A fitted model's guesses for known or invented materials:

- Pt$_{3}$V$_{2}$S$_{8}$ in Pbam, As$_{\mathrm{S}}$, in the growth that favours it most: ML-r²SCAN with HSE06 band edges (remark: further charges may be stable) E$_{f}$(q = +1, E$_{F}$ = E$_{VBM}$) 1.19 eV
- Mg$_{2}$Si$_{2}$AsP$_{3}$ in C2, Al$_{\mathrm{Mg}}$, in the growth that favours it most: ML-r²SCAN with HSE06 band edges (remark: further charges may be stable) E$_{f}$(q = +1, E$_{F}$ = E$_{VBM}$) -0.71 eV
- SnCdAg$_{2}$Te$_{3}$S in Cm, Sr$_{\mathrm{Ag}}$, in the growth that favours it most: ML-r²SCAN+rVV10 with HSE06 band edges (remark: further charges may be stable) E$_{f}$(q = +1, E$_{F}$ = E$_{VBM}$) 1.29 eV
- Ge$_{3}$SiO$_{8}$ in P3$_{2}$21, Sb$_{\mathrm{Ge}}$, in the growth that favours it most: ML-r²SCAN with HSE06 band edges (remark: further charges may be stable) E$_{f}$(q = +1, E$_{F}$ = E$_{VBM}$) -2.14 eV
- BiKS$_{2}$ in R$\bar{3}$m, Sn$_{\mathrm{Bi}}$, in the growth that favours it most: ML-r²SCAN+rVV10 with HSE06 band edges (remark: further charges may be stable) E$_{f}$(q = +1, E$_{F}$ = E$_{VBM}$) -0.95 eV
- KNaGeF6 in Pnma, interstitial H, in the growth that favours it most: ML-r²SCAN with HSE06 band edges (remark: further charges may be stable) E$_{f}$(q = +1, E$_{F}$ = E$_{VBM}$) -3.60 eV
- AlGeP in P3m1, interstitial H, in the growth that favours it most: ML-r²SCAN with HSE06 band edges (remark: further charges may be stable) E$_{f}$(q = +1, E$_{F}$ = E$_{VBM}$) 1.26 eV
- K4ThCr4O16 in C2/c, Tm on Th's site, in the growth that favours it most: ML-r²SCAN with HSE06 band edges (remark: further charges may be stable) E$_{f}$(q = +1, E$_{F}$ = E$_{VBM}$) 0.97 eV